Properties predicted by machine learning (not simulated directly)

crystal; symmetry; case; theory; remark; result
Pnnm OsSb2(110) on Pm-3m BaSnO3(110), fit 4; -; -; ML-r2SCAN+rVV10 with HSE06 band edges; -; valence offset (film less substrate) 2.26 eV
Sc₃InGa₅Si₃Au₃; P6̄2m; (112̄0) face; ML-PBEsol; -; surface energy 0.89 J/m²
Ag₂CdO₄; I4₁/a; carbon substituting for oxygen (C(O)); ML-HSE06; further charges may be stable; transition level above valence band (0/-1) 2.02 eV
monolayer WSSe (S side down) on Mo(100); -; -; ML-r2SCAN+rVV10 with HSE06 band edges; this method failed a lab check; electron barrier 0.61 eV
NiSbTe; Pmn2₁; (010) face; ML-r²SCAN; -; surface energy 0.37 J/m²
cubic FeS₂(100) with a rhombohedral KPrS₂(101̄4) overlayer; -; -; ML-r2SCAN+rVV10; this method failed a lab check; work of separation 0.79 J/m²
TeO₂(101) with an Ir(001) overlayer; -; -; ML-r2SCAN+rVV10 with HSE06 band edges; -; electron barrier 2.12 eV
Nd₃GaO₆; Cmc2₁; -; ML-r²SCAN; -; static dielectric constant 14.2
In₀.₇₅Ga₀.₂₅As₀.₂₅P₀.₇₅/Al₀.₄₃₇₅Ga₀.₅₆₂₅As₀.₃₁₂₅Sb₀.₆₈₇₅, pseudomorphic on InP(110); -; -; ML-HSE06 with spin–orbit coupling; this method failed a lab check; electron barrier from the first layer into the second 0.69 eV
RhSeF3; P21; -; ML-r2SCAN+rVV10; -; hole mass 2.95 m_e
hexagonal CdS(101̄0)/cubic CdSe(110); -; -; ML-r2SCAN+rVV10 with HSE06 band edges; -; valence offset (film less substrate) -0.46 eV
orthorhombic ZrGeTe₄(010)/tetragonal CuGaS₂(101); -; -; ML-r2SCAN+rVV10 with HSE06 band edges; -; valence offset (film less substrate) 0.68 eV
Sc₆Rh₅Au; Cmmm; (010) face; ML-LDA; -; surface energy 1.66 J/m²
Sc₈Ga₂Co₁₁Au; P3̄m1; -; ML-r²SCAN; -; plasma frequency 2.43 eV
thallium fluoride; Pbcm; -; ML-r2SCAN and r2SCAN+rVV10; -; static dielectric constant 21.9
Cs₅AgPoO₂; P2₁; -; ML-r2SCAN+rVV10; -; formation energy -1.10 eV per atom
Ba₃Mn₂TeSe₄; Pccn; (001) face; ML-r2SCAN+rVV10; -; surface energy 0.65 J/m²
non-crystalline GeSiTeS (atomic ratio Ge:Si:Te:S = 43:18:29:10); -; -; ML-r2SCAN+rVV10; a learned potential made the glass; Young's modulus 42.1 GPa
In₄(P₂O₇)₃; C2; (100) face; ML-r²SCAN; -; surface energy 0.78 J/m²
Sr9Mn3I16Br8; P3m1; -; ML-r2SCAN+U+rVV10; -; mean electron effective mass 1.73 electron masses
Al₂O₃/crystalline PdRu interface, with 7 interfacial O atoms per nm²; -; -; ML-r²SCAN; "a learned potential made the glass; this method failed a lab check"; effective work function 6.39 eV
B-terminated MgB₂(101̄4) with a Cr(110) overlayer; -; -; ML-r2SCAN+rVV10; this method failed a lab check; work of separation 3.32 J/m²
CrTiO₂N; Cc; phosphorus substituting for chromium (P(Cr)); ML-r2SCAN with HSE06 band edges; further charges may be stable; transition level above valence band (0/-1) 2.74 eV
MgS₁₋ₓSeₓ (x = 0.125)/Si₁₋ₓGeₓ (x = 0.3125), pseudomorphic on Si(001); -; -; ML-HSE06 with spin–orbit coupling; this method failed a lab check; electron barrier from the first layer into the second -0.44 eV